Estimates for ideal, clean interfaces

- PrMg(100) on Ti4O5(101): surrogate r2SCAN+rVV10 work of separation 2.9 J/m²
- Fm-3m NbN(100) on Pm-3m ErMg(100): surrogate r2SCAN+rVV10 work of separation 2.44 J/m²
- GaSb(100) on Mg2NF(001): surrogate r2SCAN+rVV10 work of separation 1.24 J/m²
- interface between Pb(001) and rhombohedral perovskite-type LaAlO3(10−10): surrogate r2SCAN+rVV10 (remark: this method failed a lab check: a work of adhesion's change between two substrates) work of separation 0.49 J/m²
- P63/mmc Ti2InN(0001) on Im-3m Li(110): surrogate r2SCAN+rVV10 work of separation 2.21 J/m²
- Be(0001) on NaTaO3(120) (orthorhombic perovskite structure): surrogate r2SCAN+rVV10 (remark: this method failed a lab check: a work of adhesion's change between two substrates) work of separation 0.7 J/m²
- AuSn(10-11) on NbGa3(101): surrogate r2SCAN+rVV10 work of separation 2.06 J/m²
- interface between Ag(111) and lithium niobate-type LiNbO3(11−20): surrogate r2SCAN+rVV10 (remark: this method failed a lab check: a work of adhesion's change between two substrates) work of separation 0.61 J/m²
- body-centered cubic W(110) on cubic C(100): surrogate r2SCAN+rVV10 (remark: this method failed a lab check: work of separation) work of separation 5.3 J/m²
- RuO2(100) on ZnGeAs2(110): surrogate r2SCAN+rVV10 (remark: this method failed a lab check: work of separation) work of separation 1.42 J/m²
- MgAu(110) on ZrMo2(100): surrogate r2SCAN+rVV10 work of separation 3.09 J/m²
- BeTe(110) on Te3SeO8(001): surrogate r2SCAN+rVV10 work of separation 0.35 J/m²
- Y5Si3(10-10) on ZnWO4(010): surrogate r2SCAN+rVV10 (remark: this method failed a lab check: work of separation) work of separation 2.18 J/m²
- Be(0001) on Sr2PdO3(001): surrogate r2SCAN+rVV10 (remark: this method failed a lab check: work of separation) work of separation 1.14 J/m²
- Pb(100) on Mo(100): surrogate r2SCAN+rVV10 work of separation 2.7 J/m²
- BaNb4O6(001) on TmOI(001): surrogate r2SCAN+rVV10 (remark: this method failed a lab check: work of separation) work of separation 0.59 J/m²